crystal & space group & functional & min. plasma freq. [eV] \\
\hline
Sr3SbP4 & Cmmm & ML-r²SCAN+rVV10 & 1.59 \\
ScCuGe & P$\bar{6}$2m & ML-r2SCAN & 1.36 \\